Surrogate-model predictions (not first-principles results):

Calculations on Hf3P2 in Pnma with ML-r2SCAN meta-GGA yield a bulk elastic modulus of 157 GPa.
With ML-r2SCAN meta-GGA, we obtain for CdGaAl in Pnma a bulk elastic modulus of 62 GPa.
Calculations on Ti3VC4 in Pm-3m with ML-r2SCAN meta-GGA yield a bulk elastic modulus of 279 GPa.
With ML-r2SCAN+rVV10, we obtain for Na8ScTlSb2O12 in Cm a bulk elastic modulus of 92 GPa.
Calculations on La2TcO5 in Cmmm with ML-r2SCAN meta-GGA yield a bulk elastic modulus of 147 GPa.
Calculations on Hf6Ga3Co4Ge5 in Amm2 with ML-r2SCAN meta-GGA yield a bulk elastic modulus of 152 GPa.
Calculations on MnCr3Te6 in R-3 with ML-r2SCAN meta-GGA yield a bulk elastic modulus of 45.2 GPa.
Calculations on MgGe5Zn in P4/mmm with ML-r2SCAN meta-GGA yield a bulk elastic modulus of 64 GPa.
With ML-r2SCAN+rVV10, we obtain for CdGa2GeAs4 in I-42m a bulk elastic modulus of 69 GPa.
With ML-r2SCAN+rVV10, we obtain for BaSnS3 in P21/c a bulk elastic modulus of 30.5 GPa.
With ML-r2SCAN meta-GGA, we obtain for K2Ca5In2Sn4 in Pnma a bulk elastic modulus of 28.8 GPa.
With ML-r2SCAN meta-GGA, we obtain for Hf4Ni2GaAl in P-6m2 a bulk elastic modulus of 137 GPa.
With ML-r2SCAN+U, we obtain for Ca3Cr2O7 in I4/mmm a bulk elastic modulus of 167 GPa.
Calculations on Co4Ag2InAl in R-3m with ML-r2SCAN meta-GGA yield a bulk elastic modulus of 131 GPa.
With ML-r2SCAN meta-GGA, we obtain for Dy6TaSbO14 in C2221 a bulk elastic modulus of 159 GPa.
With ML-r2SCAN+rVV10, we obtain for La4AsCoS2 in P2/m a bulk elastic modulus of 68 GPa.